These calculated values have been blurred a little, so none is exact

| compound | system | functional | remark | transition level above valence band (-1/-2) [eV] |
|---|---|---|---|---|
| monoclinic HfO2 | Hf vacancy in the first coordination shell of Ti occupying one Hf site | approximate HSE06 | the host may rearrange around Ti_Hf–v_Hf(-1); the host may rearrange around Ti_Hf–v_Hf(-2); Ti_Hf–v_Hf can rearrange into a lower defect | 2.03 |